formula, space group, case, theory, remark, result
RbAlS2, #15, -, ML-r²SCAN+rVV10, -, effective mass of electrons 0.33 m_e
Ca3Ga4Al2(001) surface, #12, -, ML-r2SCAN, -, electron work function 3.55 eV
C13H16O3Si, Cc, -, ML-r2SCAN, -, "lattice contribution to the thermal conductivity at room temperature (directional average, single isotope per element, r2SCAN + BTE) 1.19 W/(m·K)"
"Pm-3m KZnF3(110)/R-3c Ga2O3(01-12) stack, coincidence cell 2", -, -, ML-r²SCAN+rVV10 with HSE06 band edges, -, barrier height for holes going from KZnF3 to Ga2O3 -0.77 eV
CaSc2In9, P4/mmm, -, ML-r2SCAN, -, formation energy per atom -0.41 eV/atom
Cs2NaAs, P63/mmc, (11-20) surface, ML-r²SCAN+rVV10, -, ionization potential 1.91 eV
Pt5Ga3 on β-Ga2O3(010), -, -, ML-r2SCAN, -, interface energy per unit area 1.27 J/m²
WSSe monolayer (Se side down)/Ir(100) interface, -, -, ML-r²SCAN+rVV10, -, ideal work of separation (unrelaxed) 1.41 J/m²
V5SbO4(BO3)2, #26, -, ML-r²SCAN+U, -, m_h 10.0 m_e
Pna2_1 ZnSiN2(010)/I4/mcm Ta2Ni(110) interface, -, -, ML-r²SCAN+rVV10, this method failed a lab check, W_sep 3.88 J/m²
Fm-3m Pt(111) on Cmcm YGe(001), -, -, ML-r²SCAN+rVV10, this method failed a lab check, W_sep 3.84 J/m²
K3AuPo(100) surface, #221, from the bulk band edges, ML-r²SCAN+rVV10, -, ionization potential 3.08 eV
Na2BaSiO4(102) surface, #121, from the bulk band edges, ML-r2SCAN, -, ionization potential 4.58 eV
CaIrGa2Al4, #123, -, ML-r2SCAN, -, intrinsic resistivity at 300 K 14.2 μΩ·cm
LiCaFeN2, P21/c, (001) surface, ML-RPBE, -, C adsorption energy (RPBE) 3.11 eV
Cmc2_1 Ca3Ti2O7(100)/Fm-3m CaO(100) stack, -, -, ML-r²SCAN+rVV10 with HSE06 band edges, -, barrier height for holes going from Ca3Ti2O7 to CaO -0.15 eV
monolayer WSSe (S side down) on Au(110), -, -, ML-r²SCAN+rVV10 with HSE06 band edges, this method failed a lab check, barrier height Φ_Bn 0.48 eV
monolayer SnSe2 on Bi(0001), -, -, ML-r²SCAN+rVV10, -, ideal work of separation (unrelaxed) 0.37 J/m²
Sr5In2As6, #55, -, ML-r²SCAN+rVV10, without LO-TO splitting, highest phonon wavenumber at q = 0 (without LO–TO splitting) 231 cm⁻¹
Y6SiSe5, #12, "neutral yttrium monovacancy (VY), Y-rich growth conditions", ML-r2SCAN, -, formation energy E_f 1.62 eV
MgBeSn2P4, #82, "oxygen replacing phosphorus (OP), defect formation energy minimized over growth conditions", ML-r²SCAN with HSE06 band edges, further charges may be stable, formation energy (E_F = E_g/2) 2.96 eV
MgZnS2, Pnma, -, ML-r²SCAN+rVV10, without LO-TO splitting, highest phonon wavenumber at q = 0 (without LO–TO splitting) 403 cm⁻¹
Fm-3m PbS(100)/P-6m2 WC(10-11) interface, -, -, ML-r²SCAN+rVV10, this method failed a lab check, W_sep 2.32 J/m²
Sc2Ge3, #43, -, ML-r2SCAN, -, intrinsic resistivity at 300 K 60 μΩ·cm